## rhombohedral YKO2 (No. 166), Sr at the Y position (Sr_Y)
an ML model of the study of a defect (r²SCAN, against HSE06's band edges, with one trapped carrier's self-interaction removed) results
remark: further charges may be stable
defect's formation energy in mid-gap, under the growth that favours it: -0.44 eV

## triclinic ordered Al2GeSb1.75P0.25 (No. 2), native Sb interstitial (Sb_i), in the growth that favours it most
ML-r²SCAN with HSE06 band edges results
remark: further charges may be stable
formation energy with Fermi level in mid gap: 3.00 eV

## tetragonal SrMg3TiN4 (No. 88), H at an interstitial site (H_i), in the growth that favours it most
ML-r²SCAN with HSE06 band edges results
remark: further charges may be stable
formation energy with Fermi level in mid gap: 0.94 eV

## trigonal CaMnHf2Se6 (No. 162), F at the Se position (F_Se)
an ML model of the study of a defect (r²SCAN+rVV10, against HSE06's band edges) results
remark: further charges may be stable
defect's formation energy in mid-gap, under the growth that favours it: 0.92 eV

## tetragonal BeMgSn2As4 (No. 82), Sn-on-Mg antisite defect (Sn_Mg), in the growth that favours it most
ML-r²SCAN+rVV10 with HSE06 band edges results
remark: further charges may be stable
formation energy with Fermi level in mid gap: 0.53 eV

## monoclinic PrVO4 (No. 14), H at an interstitial site (H_i)
an ML model of the study of a defect (r²SCAN+rVV10, against HSE06's band edges) results
remark: further charges may be stable
defect's formation energy in mid-gap, under the growth that favours it: 0.17 eV

## monoclinic Cu2HgGeTeS3 (No. 8), Cr at the Cu position (Cr_Cu)
an ML model of the study of a defect (r²SCAN, against HSE06's band edges) results
remark: further charges may be stable
defect's formation energy in mid-gap, under the growth that favours it: 1.40 eV

## trigonal YCuTe2 (No. 156), Mg at the Y position (Mg_Y), in the growth that favours it most
ML-r²SCAN+rVV10 with HSE06 band edges results
remark: further charges may be stable
formation energy with Fermi level in mid gap: 0.04 eV